R-3m Bi(0001) on Fm-3m Cu(111), fit 4 by ML-r2SCAN+rVV10 → contact potential difference Φ(Bi) − Φ(Cu) -0.85 eV
potassium (110) [Im-3m]/Zr2Se (100) [Pnnm] interface by ML-r2SCAN+rVV10 → contact potential difference Φ(K) − Φ(Zr2Se) -1.53 eV
tin (110) [I41/amd]/scandium trialuminide (100) [Pm-3m] interface by ML-r2SCAN+rVV10 → contact potential difference Φ(Sn) − Φ(ScAl3) 0.36 eV
HoTl (110) [Pm-3m]/platinum silicide (100) [Pnma] interface, coincidence cell 2 by ML-r2SCAN+rVV10 → contact potential difference Φ(HoTl) − Φ(PtSi) -1.32 eV
LaZn (111) [Pm-3m]/rhodium (111) [Fm-3m] interface by ML-r2SCAN+rVV10 → contact potential difference Φ(LaZn) − Φ(Rh) -1.86 eV
Cu6Sn5 (001) [C2/c]/ruthenium (10-11) [P63/mmc] interface by ML-r2SCAN+rVV10 → contact potential difference Φ(Cu6Sn5) − Φ(Ru) -0.57 eV
Pt2Ge3 (100) [Pnma]/tungsten carbide (10-10) [P-6m2] interface by ML-r2SCAN+rVV10 → contact potential difference Φ(Pt2Ge3) − Φ(WC) -0.81 eV
AuSn (0001) [P63/mmc]/vanadium dihydride (111) [Fm-3m] interface by ML-r2SCAN+rVV10 → contact potential difference Φ(AuSn) − Φ(VH2) -0.04 eV
praseodymium hexaboride (111) [Pm-3m]/titanium (0001) [P63/mmc] interface by ML-r2SCAN+rVV10 → contact potential difference Φ(PrB6) − Φ(Ti) -0.68 eV
PdCoO2 (01-15) [R-3m]/hafnium (0001) [P63/mmc] interface by ML-r2SCAN+rVV10 → contact potential difference Φ(PdCoO2) − Φ(Hf) 0.21 eV
niobium monoxide (100) [Pm-3m]/LuMg (110) [Pm-3m] interface by ML-r2SCAN+rVV10 → contact potential difference Φ(NbO) − Φ(LuMg) -0.57 eV
Nb2AlC (0001) [P63/mmc]/tantalum (100) [Im-3m] interface by ML-r2SCAN+rVV10 → contact potential difference Φ(Nb2AlC) − Φ(Ta) 0.81 eV
zirconium ditelluride (0001) [P-3m1]/scandium trialuminide (100) [Pm-3m] interface by ML-r2SCAN+rVV10 → contact potential difference Φ(ZrTe2) − Φ(ScAl3) 0.94 eV
tantalum disulfide (0001) [P63/mmc]/Zr5Al3C (0001) [P63/mcm] interface by ML-r2SCAN+rVV10 → contact potential difference Φ(TaS2) − Φ(Zr5Al3C) 2.45 eV
Pm-3m YPt3(111) on P63/mmc Hf(10-11) by ML-r2SCAN+rVV10 → contact potential difference Φ(YPt3) − Φ(Hf) 0.36 eV
NdCd (100) [Pm-3m]/technetium (10-11) [P63/mmc] interface by ML-r2SCAN+rVV10 → contact potential difference Φ(NdCd) − Φ(Tc) -1.66 eV
platinum silicide (101) [Pnma]/niobium (110) [Im-3m] interface by ML-r2SCAN+rVV10 → contact potential difference Φ(PtSi) − Φ(Nb) 0.38 eV
trinickel phosphide (110) [I-4]/rhodium (100) [Fm-3m] interface by ML-r2SCAN+rVV10 → contact potential difference Φ(Ni3P) − Φ(Rh) -0.27 eV
platinum silicide (100) [Pnma]/manganese aluminum (001) [P4/mmm] interface by ML-r2SCAN+rVV10 → contact potential difference Φ(PtSi) − Φ(MnAl) 1.20 eV
zirconium monosilicide (001) [Cmcm]/ruthenium (0001) [P63/mmc] interface by ML-r2SCAN+rVV10 → contact potential difference Φ(ZrSi) − Φ(Ru) -1.52 eV
sodium (110) [Im-3m]/Zr5Al3C (10-11) [P63/mcm] interface, coincidence cell 2 by ML-r2SCAN+rVV10 → contact potential difference Φ(Na) − Φ(Zr5Al3C) -0.86 eV
Ti5Al2C3 (0001) [R-3m]/Nb5B6 (010) [Cmmm] interface by ML-r2SCAN+rVV10 → contact potential difference Φ(Ti5Al2C3) − Φ(Nb5B6) 0.48 eV
P6/mmm TaB2(10-12) on Im-3m Mo(100) by ML-r2SCAN+rVV10 → contact potential difference Φ(TaB2) − Φ(Mo) 0.22 eV
pentamolybdenum trisilicide (110) [I4/mcm]/cobalt (111) [Fm-3m] interface by ML-r2SCAN+rVV10 → contact potential difference Φ(Mo5Si3) − Φ(Co) -0.62 eV
niobium diantimonide (20-1) [C2/m]/SrHg (100) [Pm-3m] interface by ML-r2SCAN+rVV10 → contact potential difference Φ(NbSb2) − Φ(SrHg) 1.62 eV
copper germanium telluride (101) [Imm2]/gold (111) [Fm-3m] interface, coincidence cell 2 by ML-r2SCAN+rVV10 → contact potential difference Φ(Cu2GeTe3) − Φ(Au) -0.70 eV
chromium aluminum carbide (0001) [P63/mmc]/Cu3Au (100) [Pm-3m] interface by ML-r2SCAN+rVV10 → contact potential difference Φ(Cr2AlC) − Φ(Cu3Au) 0.12 eV
P-421c Pd4Se(001) on P4/mmm TiAlN2(001) [rock salt (100)] by ML-r2SCAN+rVV10 → contact potential difference Φ(Pd4Se) − Φ(TiAlN2) 2.97 eV
P-6m2 WN(10-10) on P4/mmm Sr2Nb5O9(001) by ML-r2SCAN+rVV10 → contact potential difference Φ(WN) − Φ(Sr2Nb5O9) 2.52 eV
actinium dihydride (111) [Fm-3m]/diiridium phosphide (110) [Fm-3m] interface by ML-r2SCAN+rVV10 → contact potential difference Φ(AcH2) − Φ(Ir2P) -2.77 eV
Fm-3m CoSi2(111) on Fm-3m Co2FeAl(111), fit 4 by ML-r2SCAN+rVV10 → contact potential difference Φ(CoSi2) − Φ(Co2FeAl) 1.13 eV
AuSn (0001) [P63/mmc]/Ti5Se4 (110) [I4/m] interface by ML-r2SCAN+rVV10 → contact potential difference Φ(AuSn) − Φ(Ti5Se4) 0.98 eV